Surrogate-model predictions

compound; symmetry; case; functional; remark; result
gallium arsenide; -; pair made of interstitial vanadium and manganese on the gallium site; ML-predicted HSE; shallow levels aren't counted; E(+1/0) - E_VBM 0.77 eV
hafnium silicate; I4_1/amd; diffusion of interstitial ruthenium, zircon-type, q = 0; ML-estimated r²SCAN; -; migration barrier 0.67 eV
zinc oxide; -; lithium–vacancy defect pair (Li_i–Vac_Zn); estimated HSE; -; binding energy for (Vac_Zn-Li_i)⁺¹ formed from Vac_Zn⁰ + Li_i⁺¹ (> 0 is attractive) 1.16 eV
α-calcium fluoride; -; fluorine–zinc defect pair (F_i–Zn_Ca); ML-HSE; shallow levels aren't counted; E(0/-1) - E_VBM 2.08 eV